Machine-learning estimates, not calculations

estimated DFT-HSE06 run on diamond cubic Si [Fd-3m], interstitial Li next to interstitial N (remark: shallow levels aren't counted) finished: ε(0/+) − E_v = 0.17 eV
surrogate DFT-HSE06 run on sphalerite-type cadmium telluride, La-P pair (La_Cd–P_Cd) (remark: shallow levels aren't counted) finished: ε(0/2+) − E_v = 1.01 eV